Machine-learning estimates, not calculations

estimated r2SCAN+rVV10 gives R-3m KSmS2(0001) on I4/mmm Ba2ZrO4(001) an ideal work of separation of 0.36 J/m2.

estimated r2SCAN+rVV10 gives the Y₅Si₃ (101̄0) [P6₃/mcm]/ZrO₂ (110) [Fm3̄m] interface (remark: this method failed a lab check: work of separation) an ideal work of separation of 2.79 J/m2.